Crystal & Symmetry & Method & Reflectance (550 nm) [%] \\
\hline
CaLaNiSi & No. 160 & ML-r2SCAN & 49.6 \\